Machine-learning estimates, not calculations

Interstitial Li immediately neighbouring one K atom in an interstitial position in monoclinic HfO2 (P21/c) was studied in ML-estimated HSE06 (remark: shallow levels aren't counted), where its +2/0 thermodynamic level (from VBM) equals 5.07 eV.
Within ML-HSE06, the P_Al substitutional defect paired with Ge at a site normally held by Al at nearest-neighbour distance in α-Al2O3 (R-3c) (remark: shallow levels aren't counted) is found to have a +3/+1 ionization level above the VBM of 4.21 eV.
Within ML-predicted HSE06, Be on the C site paired with substitutional Ga on the Si sublattice in 4H-SiC (remark: shallow levels aren't counted) is found to have a thermodynamic charge transition level (-2/-3) from the valence band of 2.77 eV.